Q: What does ML-r2SCAN give for a (100)-oriented La₂AlWN₅ surface in #14?
A: The surface energy is 1.2 J/m².